# Output of a DFT surrogate for materials that may not exist

When indium on the aluminum site in Al$_4$BaS$_7$ (Pmn2$_1$, no. 31) is calculated with ML-hybrid DFT (HSE06) (remark: further charges may be stable), the (+1/0) defect level above the top of the valence band is 0.46 eV. When Mn in Cu at 450 K is calculated with ML-DFT (r2SCAN), the GB segregation free energy is -0.24 eV. When amorphous Al58Si34Ta8 oxynitride with 15% N is calculated with ML-hybrid DFT (HSE06) (remark: a learned potential made the glass), the predicted band gap including tail states is 4.41 eV. We ran ML-r²SCAN+rVV10 on BL PbBi$_2$S$_4$ (remark: this method failed a lab check) and found that its separation energy per unit area is 0.280 J/m^2. We ran ML-DFT (r2SCAN) on amorphous S52Ta48 oxynitride with 5% N (remark: a learned potential made the glass) and found that its formation energy per atom is -2.41 eV/atom. We ran ML-BEEF-vdW, on RPBE's structures on the Rh$_2$Mg(001) surface (I4/mmm, no. 139) and found that its O adsorption energy (BEEF-vdW) is -0.15 eV. We ran ML-r²SCAN+rVV10 on the Ni$_2$CuGe$_2$B$_2$(01$\bar{1}$1) surface (R$\bar{3}$m, no. 166) and found that its surface energy per unit area is 1.40 J/m^2. We ran ML-r²SCAN+rVV10 with HSE06 band edges on a film of Sb$_2$Se$_3$(101) (Pnma) on InGaZnO$_4$(11$\bar{2}$0) (R3m) and found that its valence band offset of Sb$_2$Se$_3$ with respect to InGaZnO$_4$ is 1.66 eV.